Values estimated by a neural network for possibly hypothetical materials.

Compound, Symmetry, Theory, ΔE to next CB [eV]
NaInSe, C2/m, ML-r2SCAN, 1.25
ZnGa2Te3Se, P1, ML-r2SCAN+rVV10, 0.44
MgTi4(AsO4)6, R-3, ML-r2SCAN, 0.01
K2(H3BrO4)(MoO4), Pc, ML-r2SCAN, 0.01
B11H15P3O6, P-1, ML-r2SCAN+rVV10, 0.10
CsNa3TiO4, P-1, ML-r2SCAN, 0.80
Ca2YTi2B7O18, P1, ML-r2SCAN, 0.03
Cs5AgP2, R-3m, ML-r2SCAN+rVV10, 0.57
K4Nb2Te4S3, P3m1, ML-r2SCAN+rVV10, 0.14
Sn3Sb2PPb6O12F9, P3, ML-r2SCAN, 0.62
TlNbH2Br8, P-1, ML-r2SCAN+rVV10, 0.28
RbCaAs3, Fmmm, ML-r2SCAN+rVV10, 0.22
K2Sn2SbP, P3m1, ML-r2SCAN+rVV10, 0.69
Ge8H10KNO6S, P-1, ML-r2SCAN+rVV10, 0.19
Na8CeTi6O18, R-3m, ML-r2SCAN, 0.04
Rh2O(SO4), C2/m, ML-r2SCAN, 0.31
Rb6Mg9Zr3As4P8, C222, ML-r2SCAN+rVV10, 0.16
K3NaCr2O8, P-3m1, ML-r2SCAN, 0.01
CsK2SnICl7, P31m, ML-r2SCAN+rVV10, 3.52
Cu2YGaS4, R3m, ML-r2SCAN, 1.67
YZnInS3, P21/m, ML-r2SCAN+rVV10, 0.13
YNaZrS4, Imma, ML-r2SCAN, 0.05
C16H15BrCl3PO2, P-1, ML-r2SCAN+rVV10, 0.03
Fe8Si2S3O25, C2/m, ML-r2SCAN, 0.06